Surrogate-model predictions

crystal, functional, remark, work of separation [J/m²]
P6_3/mmc Nb2GaC(0001) covered by Pm-3m NbRh3(110), ML-estimated r²SCAN+rVV10, -, 5.53
P6_3/mcm Nb5N6(0001) covered by Fm-3m Au(111), ML-estimated r²SCAN+rVV10, -, 2.43
P2/c InTaO4(010) covered by P-3m1 CaMg2N2(10-11), ML-estimated r²SCAN+rVV10, -, 1.46
Cmcm HfGe2(001) covered by Pm-3m ZrRu(110), ML-estimated r²SCAN+rVV10, -, 3.06
Pnnm RuP2(101) covered by Fm-3m Co(111), ML-estimated r²SCAN+rVV10, this method failed a lab check: work of separation, 3.38
P-1 CaGe2O5(010) covered by P6_3/mmc Mg(0001), ML-estimated r²SCAN+rVV10, this method failed a lab check: work of separation, 0.78
P-3m1 AgScSe2(10-10) covered by P4/mmm NbIr(101), ML-estimated r²SCAN+rVV10, this method failed a lab check: work of separation, 2.22
Fm-3m YH2(111) covered by C2/m CoGe(001), ML-estimated r²SCAN+rVV10, -, 2.43
R-3m NaRhO2(0001) covered by Pmmn Cu3Al(021), ML-estimated r²SCAN+rVV10, this method failed a lab check: work of separation, 0.91
R-3m KDyS2(10-14) covered by Pm-3m Mg3NF3(100), ML-estimated r²SCAN+rVV10, -, 1.06
Pm-3m SrHg(110) covered by Im-3m Ta(111), ML-estimated r²SCAN+rVV10, -, 2.11
P-1 In4Sn3O12(001) covered by P4/mmm CoPt(101), ML-estimated r²SCAN+rVV10, this method failed a lab check: work of separation, 1.74